Estimates, from a fitted model

# ML-estimated band gap [eV]; ML-estimated average volume per atom [Å³/atom]; ML-estimated static dielectric constant; ML-estimated coefficient of thermal conductivity [W/mK]; ML-estimated formation enthalpy [eV per atom]
CoP2.92O0.08 is 0.44 14.1 22 19.9 -0.47
ScAgAs2Se6 is 1.14 24 20 0.86 -0.56
Sr0.9H0.1BiBrO2 is 3.38 20 14 1.03 -2.04
Eu0.97ZrPd0.03S3 is 1.11 22 28 1.38 -2.08
Na0.5Rb0.5SmP2S6 is 2.81 24 11 0.80 -1.14
Pb0.8Sr0.2Se is 0.69 29 120 0.95 -0.83
Sr0.03Ca0.97O2H2 is 6.54 11.0 7.6 12.1 -2.05
CsSbS3.6Se2.4 is 2.05 30 11 0.63 -0.46
sodium mercury iodide Na2HgI4 is 2.84 40 7.4 0.431 -0.96
ScVSr4O8 is 2.49 14.2 19 1.80 -3.26
Co0.4P3Ru0.6Si3 is 1.62 15.9 19 8.2 -0.44
Ge0.94Si0.06O2 is 5.01 12.7 7.6 11.0 -2.02
SnSb1.7Bi0.3Te4 is 0.31 32 300 0.64 -0.22
hafnium lead nitride Hf4Pb0.01N4.99 is 1.91 10.8 38 4.91 -1.82
cesium gallium molybdenum selenide Cs3Ga3Mo2Se10 is 1.59 31 9 1.00 -0.94
KCd4In5S12 is 2.32 24 13 1.69 -0.83